Estimates, from a fitted model

For each compound: ML-estimated thermal conductivity [W/(cm K)]; ML-estimated volume per atom [Å³]; ML-estimated Debye temperature [K]
Lu2C2O7: 0.0363, 11.68, 410
barium tantalum fluoride BaTaF7: 0.0158, 14.41, 260
Tm3Al5O12 (thulium aluminum garnet): 0.089, 10.60, 640
magnesium iron oxide Mg0.37Fe0.63O: 0.066, 9.91, 590
Sb0.97Ga0.03: 0.082, 30.2, 200
sodium strontium aluminum fluoride Na2Sr3Al2F14: 0.0210, 13.43, 390
KAl(MoO4)2: 0.0285, 15.67, 340
Yb2Pb2O7: 0.0199, 13.36, 360
cadmium beryllium telluride Cd0.96Be0.04Te: 0.0280, 32.8, 160
potassium neodymium nickel oxide KNdNiO4 (P4/nmm): 0.0278, 13.61, 390
thallium iron silver telluride TlFe2AgTe4: 0.0154, 27.9, 140
As1.9P0.1O3: 0.0177, 15.78, 250
cobalt palladium antimonide CoPdSb: 0.176, 15.76, 280
NiGeTe3: 0.0222, 25.8, 180
Nd0.01Yb0.99PO4: 0.053, 11.59, 490
Ti3Ge2Se6: 0.0145, 20.9, 260
Mg2Ge0.7Si0.3: 0.0388, 21.6, 500
tantalum rhodium sulfide Ta4RhS8: 0.0344, 17.78, 290
sodium silver sulfide NaAgS: 0.0092, 20.1, 250
yttrium nickel phosphide YNiP: 0.152, 16.86, 390
Ba4Na2Si2Se9: 0.0079, 28.9, 200
TaPd2Te3: 0.0300, 24.0, 160
KAg2I3: 0.00187, 36.0, 100
bismuth tin platinum oxide Bi2Sn0.2Pt1.8O7: 0.0323, 13.10, 320